ML-DFT-r2SCAN gives Hg4AgY2NaF16 in No. 119 a largest frequency gap in the phonon band structure of 12 1/cm.